Zn/In2AsP(001) metal-semiconductor junction by ML-r2SCAN with HSE06 band edges (remark: this method failed a lab check) -> ΦBn 0.01 eV
YPb3/AlN(0001) metal-semiconductor junction by ML-r2SCAN with HSE06 band edges (remark: this method failed a lab check) -> ΦBn 2.38 eV
Ru2B3/ZnO(10-10) metal-semiconductor junction by ML-r2SCAN with HSE06 band edges (remark: this method failed a lab check) -> ΦBn -0.11 eV
V3Ir on AlGaAs2(110) by ML-r2SCAN with HSE06 band edges (remark: this method failed a lab check) -> ΦBn 0.81 eV
RhIn/ZnS(001) metal-semiconductor junction by ML-r2SCAN with HSE06 band edges (remark: this method failed a lab check) -> ΦBn 1.59 eV
VAu2 on BAs(001) by ML-r2SCAN with HSE06 band edges (remark: this method failed a lab check) -> ΦBn 1.30 eV
Sc3In on 4H-SiC(0001) by ML-r2SCAN with HSE06 band edges (remark: this method failed a lab check) -> ΦBn 1.11 eV
Au5Sn/AlN(10-10) metal-semiconductor junction by ML-r2SCAN with HSE06 band edges (remark: this method failed a lab check) -> ΦBn 2.83 eV
Ti2AlN on AlGaSb2(001) by ML-r2SCAN with HSE06 band edges (remark: this method failed a lab check) -> ΦBn 0.47 eV
Yb/6H-SiC(0001) metal-semiconductor junction by ML-r2SCAN with HSE06 band edges (remark: this method failed a lab check) -> ΦBn 1.02 eV
Ta3B4/SiGe(110) metal-semiconductor junction by ML-r2SCAN with HSE06 band edges (remark: this method failed a lab check) -> ΦBn 0.65 eV
YNi/H-terminated diamond(111) metal-semiconductor junction by ML-r2SCAN with HSE06 band edges (remark: this method failed a lab check) -> ΦBn 3.34 eV
TiB2/GaN(000-1) metal-semiconductor junction by ML-r2SCAN with HSE06 band edges (remark: this method failed a lab check) -> ΦBn 0.14 eV
TiB2 on β-Ga2O3(100) by ML-r2SCAN with HSE06 band edges (remark: this method failed a lab check) -> ΦBn 0.17 eV
Pb on H-terminated diamond(111) by ML-r2SCAN with HSE06 band edges (remark: this method failed a lab check) -> ΦBn 4.85 eV
ScB2 on InGaAs2(001) by ML-r2SCAN with HSE06 band edges (remark: this method failed a lab check) -> ΦBn -0.17 eV
MgGa2/β-Ga2O3(001) metal-semiconductor junction by ML-r2SCAN with HSE06 band edges (remark: this method failed a lab check) -> ΦBn 0.09 eV
V3Sn/GaAs(100) metal-semiconductor junction by ML-r2SCAN with HSE06 band edges (remark: this method failed a lab check) -> ΦBn 0.69 eV
ZrGa/diamond(111) metal-semiconductor junction by ML-r2SCAN with HSE06 band edges (remark: this method failed a lab check) -> ΦBn 4.02 eV
MnB/GaAs(100) metal-semiconductor junction by ML-r2SCAN with HSE06 band edges (remark: this method failed a lab check) -> ΦBn 0.62 eV
ZrGe2/ZnSe(001) metal-semiconductor junction by ML-r2SCAN with HSE06 band edges (remark: this method failed a lab check) -> ΦBn 0.92 eV
Re3B on CdZnTe2(001) by ML-r2SCAN with HSE06 band edges (remark: this method failed a lab check) -> ΦBn 0.88 eV
LaGe on 6H-SiC(0001) by ML-r2SCAN with HSE06 band edges (remark: this method failed a lab check) -> ΦBn 0.77 eV
Nb3Pb/AlGaN2(0001) metal-semiconductor junction by ML-r2SCAN with HSE06 band edges (remark: this method failed a lab check) -> ΦBn 1.28 eV
Sc3RuC4 on SiGe(001) by ML-r2SCAN with HSE06 band edges (remark: this method failed a lab check) -> ΦBn 0.40 eV
La2Sn5 on 4H-SiC(0001) by ML-r2SCAN with HSE06 band edges (remark: this method failed a lab check) -> ΦBn 1.29 eV
Rh2Sn/CdZnTe2(001) metal-semiconductor junction by ML-r2SCAN with HSE06 band edges (remark: this method failed a lab check) -> ΦBn 0.78 eV
ZrSi/AlN(000-1) metal-semiconductor junction by ML-r2SCAN with HSE06 band edges (remark: this method failed a lab check) -> ΦBn 2.18 eV
ZrCu5 on AlGaN2(10-10) by ML-r2SCAN with HSE06 band edges (remark: this method failed a lab check) -> ΦBn 1.52 eV
Pd2Ga/Si(110) metal-semiconductor junction by ML-r2SCAN with HSE06 band edges (remark: this method failed a lab check) -> ΦBn 0.60 eV
Sn4As3/α-Ga2O3(0001) metal-semiconductor junction by ML-r2SCAN with HSE06 band edges (remark: this method failed a lab check) -> ΦBn 1.38 eV
MoN/Si(100) metal-semiconductor junction, with interfacial In by ML-r2SCAN with HSE06 band edges (remark: this method failed a lab check) -> ΦBn 0.53 eV